Estimates, from a fitted model

For each compound: ML-estimated bulk modulus [GPa]; ML-estimated atomic volume [Å³]; ML-estimated highest phonon frequency [cm^-1]
CuSnO3, 90, 11.75, 712
Ni0.96Pt0.04, 193, 11.12, 295
Rb3Al2FeB3O10, 64, 15.12, 1284
K6Eu2Sc2Ge4O17, 84, 15.03, 830
BaPb(GeO3)3, 93, 15.03, 885
MnZnS3, 70, 18.87, 407
I4mm HfSi2Ni, 155, 14.50, 416
AsPd2Au, 138, 15.69, 206